These calculated values have been blurred a little, so none is exact

The complex formed by a substitutional Sn impurity at the Hf site and a substitutional Ta impurity at the Hf site (Sn_{Hf}–Ta_{Hf}) in monoclinic HfO2 (#14) was studied in approximate DFT-HSE06, where its binding energy (energy cost of separating the pair) for (Sn_{Hf}–Ta_{Hf}) (q = -1) formed from Sn_{Hf} (q = -2) + Ta_{Hf} (q = +1) equals 0.55 eV.